Machine-learning estimates, not calculations

ML-HSE06 hybrid DFT predicts that Cr$_{\mathrm{i}}$ diffusion in 3C-SiC (triply positive) has a migration barrier of 3.21 eV.
ML-HSE06 hybrid DFT predicts that the complex formed by the N interstitial and the F interstitial (N$_{\mathrm{i}}$–F$_{\mathrm{i}}$) in monoclinic HfO$_{2}$ has an E$_{b}$ (n-type limit, E$_{F}$ = E$_{c}$, positive if bound) of -0.1 eV.
ML-predicted HSE06 hybrid DFT gives the complex formed by the K interstitial and Al-site B (K$_{\mathrm{i}}$–B$_{\mathrm{Al}}$) in theta-Al$_{2}$O$_{3}$ an E$_{b}$ (neutral pair from neutral constituents, positive if bound) of 0.4 eV.
surrogate HSE06 hybrid DFT gives interstitial F next to interstitial Li in diamond cubic Si (Fd-3m) an E$_{b}$ ((F$_{\mathrm{i}}$-Li$_{\mathrm{i}}$)$^{0}$ from F$_{\mathrm{i}}^{-}$ + Li$_{\mathrm{i}}^{+}$, positive if bound) of 0.89 eV.